At the ML-DFT-r2SCAN level, In6Co3Ni3Au2 in Amm2 shows a shear modulus of 43.2 GPa.
At the ML-DFT-r2SCAN level, PrAlIn2Cu4Se8 in P-1 (remark: without LO-TO splitting) shows a highest zone-center phonon frequency of 348 cm-1.
At the ML-r2SCAN on a learned potential's paths level, vacancy-mediated Ta self-diffusion in Ta in P42/mnm (path: the easiest) shows a migration barrier of 0.87 eV.
At the ML-r2SCAN+rVV10 level, Sr2ZnS3(010) in Pnma shows a surface energy of 0.76 J/m2.
At the ML-r2SCAN+rVV10 level, Na2GeTe2(01-12) in R-3m shows a surface energy of 0.32 J/m2.
At the ML-r2SCAN+rVV10 level, rock-salt HoAs (100) on an orthorhombic Sb2S3 (100) substrate (remark: this method failed a lab check) shows a work of separation of 0.48 J/m².
According to ML-DFT-r2SCAN, Ba4Ge2Se in P-4 has a bulk modulus of 27.9 GPa.
According to an ML model of a dielectric-dependent hybrid + SOC, the interface of Y0.5Bi0.5Al0.25In0.75O3 with SrSnO3 on YLuO3(001) (remark: this method failed a lab check) has an electron barrier from the first layer into the second of -1.25 eV.
At the ML-r2SCAN+rVV10 level, SiTeO5 in P21/c shows a bulk modulus of 103 GPa.
According to ML-r2SCAN+rVV10, amorphous Si30Sb30Te40 (remark: a learned potential made the glass) has a Young's modulus of 26.3 GPa.
At the ML-DFT-r2SCAN level, Rh4GaSi7 in Pmm2 shows a bulk modulus of 175 GPa.
At the ML-r2SCAN+U level, BaMo2O7 in Pbcm shows a shear modulus of 24.7 GPa.
At the ML-HSE06 on a learned potential's paths level, vacancy-mediated F self-diffusion in SrAg2F4 in Cmc21 (ion charge: -1, path: the easiest) shows a migration barrier of 0.07 eV.
At the ML-DFT-r2SCAN level, Ba2LaSbO6 in P21/c shows an electronic permittivity by r2SCAN of 4.01.
According to ML-HSE06 + SOC, the interface of InAs0.75P0.25 with In0.625Al0.375As0.75Sb0.25 on InP(001) (remark: this method failed a lab check) has a hole barrier from the first layer into the second of -0.20 eV.
At the ML-r2SCAN+D3 level, amorphous gallium-antimony-tellurium-selenium (17 at.% Ga, 15 at.% Sb, 44 at.% Te and 24 at.% Se) (remark: a learned potential made the glass) shows a predicted gap without tail states of 1.14 eV.